Estimated by a model fitted to DFT

- m-ZrO2, complex of silicon on the zirconium site and a hydrogen atom at an interstitial site: ML-estimated HSE06 complex binding energy for total charge +1 0.7 eV
- sinoite (Si2N2O), interstitial Na as a nearest neighbour of a single K interstitial: ML-HSE06 binding energy (positive if they attract) (Fermi level at the conduction band's bottom) -0.16 eV
- Ta (Im-3m), La on the Ta site paired with a Ta vacancy, bcc: ML-r2SCAN kinetic barrier to long-range diffusion 1.25 eV
- InGaAs2 (P-4m2), migration of interstitial Pt, ordered zinc-blende, charge 0: ML-r2SCAN long-range migration barrier 0.55 eV
- α-quartz GeO2, Hf on Ge's site next to Ta on Ge's site: estimated HSE06 binding energy with the Fermi level at the conduction band's bottom 0.3 eV
- 4H-SiC (P63mc), indium replacing a silicon atom beside a Cl_C substitution: ML-predicted HSE06 (remark: shallow levels aren't counted) +1/0 level, VBM-referenced 2.52 eV
- In2O3 (Ia-3), Si on interstitial sites carrying total charge +2, bixbyite: estimated HSE06 migration energy 1.67 eV
- ZrSiO4, Ca_int with charge +2, zircon-type: surrogate r2SCAN migration barrier 0.32 eV